Estimates from a network trained on simulations for possibly hypothetical materials (not calculations).

According to ML-r2SCAN+rVV10, Li(110) deposited on ThH2-type Pt2Si(100) (remark: this method failed a lab check) has a work of separation of 2.85 J/m^2.

At the ML-r2SCAN+rVV10 level, Mg(0001) deposited on calcium hexaboride-type YB6(111) (remark: this method failed a lab check) shows a work of separation of 1.27 J/m^2.

According to ML-r2SCAN+rVV10, Ir(111) on Ti-ended CaTiO3(010) (orthorhombic perovskite structure) (remark: this method failed a lab check) has a work of separation of 1.55 J/m^2.

At the ML-r2SCAN+rVV10 level, Cu(111) deposited on bixbyite-type Y2O3(110) (remark: this method failed a lab check) shows a work of separation of 1.12 J/m^2.

According to ML-r2SCAN+rVV10, Ti(0001) deposited on orthorhombic perovskite-type NaTaO3(010) (remark: this method failed a lab check) has a work of separation of 1.58 J/m^2.

At the ML-r2SCAN+rVV10 level, Ta(110) on ZnO(11−20) (wurtzite structure) (remark: this method failed a lab check) shows a work of separation of 2.84 J/m^2.

According to ML-r2SCAN+rVV10, Na(110) deposited on Co2Si-type Ni2Si(100) (remark: this method failed a lab check) has a work of separation of 1.50 J/m^2.

According to ML-r2SCAN+rVV10, TiN(001) deposited on orthorhombic perovskite-type LaGaO3(100) (remark: this method failed a lab check) has a work of separation of 1.55 J/m^2.